# Approximate values from a learned model for real and hypothetical materials

La<sub>2</sub>Si<sub>2</sub>O<sub>7</sub> (C2/m), Mg substituting for La (Mg<sub>La</sub>) by ML-DFT-HSE06 (remark: further charges may be stable) -> transition level ε(0/1−) measured from the VBM 0.87 eV
InPtPdTi (I-4m2) by ML-DFT-r2SCAN -> modulus of rigidity 55 GPa
CuGa3As2Se2 (P-4m2), Tb on Cu's site by ML-r²SCAN with HSE06 band edges (remark: further charges may be stable; 4f levels left out) -> transition level ε(1+/0) measured from the VBM 0.94 eV
MnLu<sub>2</sub>S<sub>4</sub> thiospinel by ML-DFT-r2SCAN (remark: without LO-TO splitting) -> highest-frequency Γ mode without LO–TO splitting 334 cm^-1
Pd<sub>8</sub>V<sub>2</sub>Zr (C2/m) by ML-DFT-r2SCAN -> modulus of rigidity 64 GPa
V<sub>2</sub>BaF<sub>7</sub> (P2<sub>1</sub>/c), for T = 300 K by ML-r²SCAN+U+rVV10 -> lattice thermal conductivity κ<sub>pure</sub> of isotopically pure material 1.95 W/(m·K)
amorphous Zr<sub>54</sub>W<sub>11</sub>Ta<sub>5</sub>B<sub>30</sub> (at.%) by ML-DFT-r2SCAN (remark: a learned potential made the glass; the modulus is about 15% above a fully relaxed glass's) -> Young's modulus 128 GPa
c-BN (001)/PtSi interface by ML-r²SCAN with HSE06 band edges (remark: this method failed a lab check) -> electron barrier height 3.06 eV